Surrogate-model predictions

Q: What does ML-estimated HSE06 give for a nearest-neighbor pair of substitutional silicon on the germanium sublattice and magnesium on the germanium site in rutile GeO2 (remark: shallow levels aren't counted)?
A: The 0/-1 level relative to the VBM is 0.91 eV.

Task: estimate the ML-estimated HSE06 result for a complex of Br replacing a Te atom and a La_Cd substitution in zinc-blende CdTe (remark: shallow levels aren't counted).
Answer: +2/0 thermodynamic level (from VBM) 1.36 eV

Q: What does surrogate HSE06 give for a copper interstitial next to a manganese interstitial in diamond cubic Si (remark: shallow levels aren't counted)?
A: The ε(+2/+1) above the valence band maximum is 0.52 eV.

Task: estimate the estimated HSE06 result for a complex of C in place of one La atom and the La vacancy in hexagonal La2O3 (remark: shallow levels aren't counted).
Answer: thermodynamic charge transition level (-4/-6) from the valence band 4.46 eV